| formula | symmetry | case | theory | migration barrier [eV] |
|---|---|---|---|---|
| monoclinic Y3Sc2S7 | Cm | migration of the Sc interstitial, path: the easiest | ML-r2SCAN on a learned potential's paths | 1.8 |
| trigonal LaMg13Ti2Rh3 | P3m1 | migration of the Ti interstitial, path: the easiest | ML-r2SCAN on a learned potential's paths | 0.7 |
| BaCaMgSbP | Cmc21 | Ca migration by the vacancy mechanism, charge: 2, path: the easiest | ML-r2SCAN on a learned potential's paths | 1.3 |
| cubic ordered GaSb0.25As0.75 | P-43m | Vac(Ga) migration, ion charge: 3, path: the easiest | ML-HSE06 on a learned potential's paths | 1.7 |
| monoclinic CeCuOTe | P21/m | Vac(Ce) migration, ion charge: 2, path: the easiest | ML-HSE06 on a learned potential's paths | 2.1 |
| Mg2Ge3O8 | P4332 | O migration by the vacancy mechanism, charge: -2, path: the easiest | ML-r2SCAN on a learned potential's paths | 1.0 |
| cubic double perovskite Ba2ZnUO6 | - | Vac(O) migration, ion charge: -2, path: the easiest | ML-r2SCAN on a learned potential's paths | 0.6 |
| ScInS3 | Pnma | In migration by the vacancy mechanism, charge: 3, path: the easiest | ML-HSE06 on a learned potential's paths | 1.1 |
| MgV2O6 | C2/m | Mg migration by the vacancy mechanism, charge: 2, path: the easiest | ML-r2SCAN on a learned potential's paths | 1.0 |
| orthorhombic TlZrTiSe4 | Imma | Vac(Tl) migration, path: the easiest | ML-r2SCAN on a learned potential's paths | 0.5 |
| cubic Tc3Ge | Pm-3n | Vac(Tc) migration, path: the easiest | ML-r2SCAN on a learned potential's paths | 1.4 |
| SrCaSc2O5 | P21 | Sr migration by the vacancy mechanism, charge: 3, path: the easiest | ML-HSE06 on a learned potential's paths | 1.9 |
| tetragonal Nb2RuSi2 | P4/mnc | Vac(Si) migration, path: the easiest | ML-r2SCAN on a learned potential's paths | 1.2 |
| monoclinic Cs4In3AlSi2P8 | C2 | migration of the Si interstitial, ion charge: 3, path: the easiest | ML-HSE06 on a learned potential's paths | 0.8 |
| hexagonal La4ScGa3O12 | P63cm | Vac(La) migration, ion charge: 3, path: the easiest | ML-r2SCAN on a learned potential's paths | 2.7 |
| K2Na3B3 | P-1 | Na migration by the interstitial mechanism, path: the easiest | ML-r2SCAN on a learned potential's paths | 0.2 |
| monoclinic Ti2Zr2N3 | C2/m | migration of the N interstitial, path: the easiest | ML-r2SCAN on a learned potential's paths | 1.8 |
| Sc4FeAu | C2/c | Fe migration by the vacancy mechanism, path: the easiest | ML-r2SCAN on a learned potential's paths | 1.3 |
| monoclinic CsHgAlTe3 | C2/c | Vac(Hg) migration, ion charge: 3, path: the easiest | ML-HSE06 on a learned potential's paths | 0.8 |
| orthorhombic AlNbO4 (aluminium niobate) | Pbcn | Vac(O) migration, ion charge: -2, path: the easiest | ML-r2SCAN on a learned potential's paths | 1.2 |
| AgScO2 | R-3m | Ag migration by the vacancy mechanism, charge: 1, path: the easiest | ML-r2SCAN on a learned potential's paths | 0.6 |
| rhombohedral LaAlO3 (LAO) | R-3c | Vac(La) migration, ion charge: 3, path: the easiest | ML-r2SCAN on a learned potential's paths | 4.8 |
| monoclinic Sc2Si2O7 (scandium disilicate) | C2/m | Vac(Sc) migration, ion charge: 3, path: the easiest | ML-HSE06 on a learned potential's paths | 1.7 |
| orthorhombic BaYLiTe2S | Cmcm | Vac(Li) migration, ion charge: 1, path: the easiest | ML-HSE06 on a learned potential's paths | 0.9 |
| SrWO4 | I41/a | Sr migration by the interstitial mechanism, charge: 2, path: the easiest | ML-r2SCAN on a learned potential's paths | 0.4 |
| hexagonal LaCdTl | P63/mmc | migration of the La interstitial, path: the easiest | ML-r2SCAN on a learned potential's paths | 0.7 |
| orthorhombic Sc3Pd2Te | Immm | Vac(Sc) migration, path: the easiest | ML-r2SCAN+rVV10 on a learned potential's paths | 0.9 |
| orthorhombic CaNi2Fe(PO4)3 | Imma | Vac(Ca) migration, ion charge: 2, path: the easiest | ML-HSE06 on a learned potential's paths | 0.8 |
| monoclinic K3LiHf2S6 | C2/m | Vac(K) migration, ion charge: 2, path: the easiest | ML-r2SCAN+rVV10 on a learned potential's paths | 0.6 |
| monoclinic Zr4W2Zn3C3 | C2/c | Vac(Zn) migration, path: the easiest | ML-r2SCAN on a learned potential's paths | 0.9 |
| GaCu | Pm-3m | Cu migration by the interstitial mechanism, path: the easiest | ML-r2SCAN on a learned potential's paths | 0.0 |
| hexagonal IrSr | P63/mmc | Vac(Ir) migration, path: the easiest | ML-r2SCAN on a learned potential's paths | 1.8 |